Calculated results with some random noise added

According to approximate HSE06, In replacing a Ga atom paired with N at an O site in β-Ga2O3 (remark: In_Ga–N_O(+5) can rearrange into a lower defect; the host may rearrange around In_Ga–N_O(+5); In_Ga–N_O(+5) may not be converged) has a binding energy (positive if they attract) (In_Ga(0) + N_O(+4) + h⁺ → In_Ga–N_O(+5)) of -1.92 eV.